Surrogate-model predictions for known or invented materials.

1. InAs0.75P0.25/In0.25Ga0.75As0.3125Sb0.6875 heterojunction grown on InAs(001): ML-HSE06 + spin-orbit coupling (remark: this method failed a lab check) electron barrier from the first layer into the second 0.39 eV
2. CaScTiIn [F-43m]: ML-DFT-r2SCAN shear modulus 33.7 GPa
3. ordered Rb₀.₅Li₀.₅NO₃ [P2₁2₁2₁, No. 19], antisite Li on the Rb sublattice, under the most favorable growth conditions for the defect: ML-r2SCAN with HSE06 band edges (remark: further charges may be stable) formation energy with Fermi level in mid gap 0.81 eV
4. Hg10Zn6SnTcO18 [P1]: ML-DFT-r2SCAN bulk modulus 46.5 GPa